| formula | symmetry | system | theory | κL (isotopically pure) [W/m-K] |
|---|---|---|---|---|
| strontium zinc aluminum arsenide (SrZn2Al2As4) | Cm | temperature: 300 K | ML-r2SCAN meta-GGA | 2.53 |
| potassium yttrium copper sulfide (KY2CuS4) | Cmcm | temperature: 300 K | ML-r2SCAN meta-GGA | 3.16 |